Surrogate-model predictions

P6_3/mcm Ti5Si3 (10-10)/R-3 BaSnF6 (01-12) / ML-predicted r2SCAN+rVV10 (remark: this method failed a lab check: work of separation) / work of separation: 3.68 J m-2
Pb(001) on Y-ended YB2(0001) (aluminium diboride structure) / ML-predicted r2SCAN+rVV10 (remark: this method has passed no lab check, and failed one on pairs that react) / work of separation: 1.67 J m-2
C2/c Ta6S (10-1)/F-43m CuI (110) / ML-predicted r2SCAN+rVV10 (remark: this method failed a lab check: work of separation) / work of separation: 1.59 J m-2
Fm-3m LaBi (100)/Pm-3n Nb3Pt (100) / ML-predicted r2SCAN+rVV10 / work of separation: 2.14 J m-2
R-3c LaCuO3 (11-20)/R3m GeTe (11-20) / ML-predicted r2SCAN+rVV10 (remark: this method failed a lab check: work of separation) / work of separation: 1.31 J m-2
Fm-3m InTe (100)/Pm-3m Sr3BiN (110) / ML-predicted r2SCAN+rVV10 (remark: this method failed a lab check: work of separation) / work of separation: 0.82 J m-2
Fm-3m Cu (100)/Pm-3m RuAl (110) / ML-predicted r2SCAN+rVV10 / work of separation: 3.99 J m-2
Pm-3m YZn(111) on Pnma MoGe2(001) / ML-predicted r2SCAN+rVV10 / work of separation: 2.98 J m-2
Co (0001)/Pd2Si (10−11) (Fe2P type) / ML-predicted r2SCAN+rVV10 (remark: this method has passed no lab check, and failed one on pairs that react) / work of separation: 2.98 J m-2
Pnma NiSi (001)/Pnma HfSi (001) / ML-predicted r2SCAN+rVV10 / work of separation: 2.75 J m-2
Cmcm LaRh (111)/Fm-3m NaH (100) / ML-predicted r2SCAN+rVV10 (remark: this method failed a lab check: work of separation) / work of separation: 0.6 J m-2
Cmcm CaAg (111)/Cmc2_1 MoP2 (010) / ML-predicted r2SCAN+rVV10 / work of separation: 1.79 J m-2
P42/mnm MgH2(100) on I-42d CuPN2(101) / ML-predicted r2SCAN+rVV10 / work of separation: 1.67 J m-2
Fm-3m Cu(100) on P-3m1 BaMg2Bi2(0001) / ML-predicted r2SCAN+rVV10 (remark: this method failed a lab check: work of separation) / work of separation: 1.56 J m-2
Im-3m Nb (110)/I-42m V3S (110) / ML-predicted r2SCAN+rVV10 / work of separation: 3.89 J m-2
I-4 Zr3Te (110)/Im-3m Nb (110) / ML-predicted r2SCAN+rVV10 / work of separation: 3.81 J m-2
Fm-3m KH (100)/Cmcm Ta3N5 (001) / ML-predicted r2SCAN+rVV10 / work of separation: 1.18 J m-2
P6/mmm YGa2(10-11) on I41/amd TiO2(112) / ML-predicted r2SCAN+rVV10 (remark: this method failed a lab check: work of separation) / work of separation: 1.14 J m-2
Fm-3m HoTe (100)/Fmmm Cs2P3 (001) / ML-predicted r2SCAN+rVV10 (remark: this method failed a lab check: work of separation) / work of separation: 0.23 J m-2
V (110)/Nb2C (01−12) (anti-CdI2 type) / ML-predicted r2SCAN+rVV10 (remark: this method has passed no lab check, and failed one on pairs that react) / work of separation: 4.29 J m-2
P6_3mc Ru7B3 (0001)/Fm-3m Rh (111) / ML-predicted r2SCAN+rVV10 / work of separation: 4.92 J m-2
Pm-3m RuAl (110)/P2_13 CoSi (100) / ML-predicted r2SCAN+rVV10 / work of separation: 4.24 J m-2
P6_222 TaGe2 (10-10)/Im-3m Fe (110) / ML-predicted r2SCAN+rVV10 / work of separation: 3.54 J m-2
Pa-3 RuS2 (100)/Fm-3m K2Te (110) / ML-predicted r2SCAN+rVV10 / work of separation: 0.58 J m-2
CuAu (101)/LaOCl (001) (matlockite type) / ML-predicted r2SCAN+rVV10 (remark: this method failed a lab check: a work of adhesion's change between two substrates) / work of separation: 0.46 J m-2
I4/mmm In (001)/Pm-3m PdCu3 (111) / ML-predicted r2SCAN+rVV10 / work of separation: 2.29 J m-2
P6_3/mmc Sr (10-11)/I4/mmm TaNi2 (110) / ML-predicted r2SCAN+rVV10 / work of separation: 2.13 J m-2
P-3m1 CaZn2P2 (0001)/P3_121 BaZnO2 (10-10) / ML-predicted r2SCAN+rVV10 / work of separation: 1.1 J m-2
Im-3m Nb(100) on I4/mmm PbF4(001) / ML-predicted r2SCAN+rVV10 (remark: this method failed a lab check: work of separation) / work of separation: 6.68 J m-2
Im-3m Cr(100) on Immm RbO(001) / ML-predicted r2SCAN+rVV10 (remark: this method failed a lab check: work of separation) / work of separation: 0.34 J m-2
Fd-3m LaPt2 (100)/I-42m Ag2ZnSnS4 (001) / ML-predicted r2SCAN+rVV10 (remark: this method failed a lab check: work of separation) / work of separation: 2.71 J m-2
P6/mmm NdGa2 (0001)/Pm-3m RuAl (111) / ML-predicted r2SCAN+rVV10 / work of separation: 4.71 J m-2